Estimates, from a fitted model

Table. ML-estimated thermal conductivity [W/(m K)].
H0.4W0.2Mo0.8P3 (No. 204) | 8.9
Tb0.99Ca4.01Ge4 | 3.06
Bi3Ir | 2.33
AlB3C15F15N9 | 2.87
As4La2Sr3 | 1.30
C3Na6NdO9 | 1.52
Hg4Cd3Te7 | 1.03
Bi6LiO11Yb | 1.34
Ca5Ga2Sb6 | 1.38
Ce2NiSi12 | 8.7
Se3Sr2Zn | 1.29
As6Ca5Sn2 | 1.47
Mn0.04Cd0.96As2Ge | 4.34
Ag2Ga2SiS6 | 0.63
CoCsS2 | 2.30
Sc0.2Yb1.8Si2O7 | 4.19
Cu3PdS9V2 | 2.83
La3Ga2P5 | 2.08
MnO3Zr | 3.90
BrC2CdI3 | 0.87
Ag9S5Tl | 0.219
BaGa6Se12Ti | 0.63
VCd6Bi2 | 11.2
Hf2O7Sm2 | 1.96